Calculated results with some random noise added

When Hf on Y's site next to a vacancy of O in cubic Y2O3 in Ia-3 is calculated with approximate HSE06, the pairing energy for (Hf_Y–Vac_O) (q = -2) formed from Hf_Y (q = -1) + Vac_O (q = -1) (positive = bound) is 0.09 eV.
When the H–H complex (H_i–H_i) in ferroelectric orthorhombic HfO2 is calculated with approximate HSE06, the pairing energy for (H_i–H_i) (q = +2) formed from H_i (q = +1) + H_i (q = +1) (positive = bound) is 0.05 eV.
When the O–W complex (O_i–W_In) in InGaZnO4 in P2/m, monoclinic (atomically ordered alloy) is calculated with approximate HSE06 (remark: W_In(+3) may not be converged), the pairing energy for Fermi energy at mid-gap (positive = bound) is 0.15 eV.
We ran approximate HSE06 on the H–vacancy complex (H_i–Vac_O) in hexagonal La2O3 (remark: the atom fills the vacancy) and found that its pairing energy for neutral defects (positive = bound) is 3.25 eV.